Machine-learning estimates, not calculations

At the surrogate HSE06 level, the Fe_i-Li_i pair in monoclinic HfO2 (remark: shallow levels aren't counted) shows a transition level above valence band (+2/+1) of 3.31 eV. According to ML-predicted HSE06, As on O's site next to In on Zn's site in wurtzite ZnO (remark: shallow levels aren't counted) has a +1/0 ionization level above the VBM of 0.94 eV. At the estimated HSE06 level, a complex of barium substituting for silicon and a Ti_Si substitution in β-Si3N4 (remark: shallow levels aren't counted) shows a (+1/0) level measured from the valence band maximum of 0.58 eV. According to ML-estimated HSE06, a complex of phosphorus replacing a nitrogen atom and a Si_B substitution in h-BN (space group P63/mmc) (remark: shallow levels aren't counted) has a thermodynamic charge transition level (+1/0) from the valence band of 3.28 eV.